At the ML-r2SCAN+rVV10 level, Ra4AuSe3O6 (P1, no. 1) shows an incompressibility of 48.7 GPa.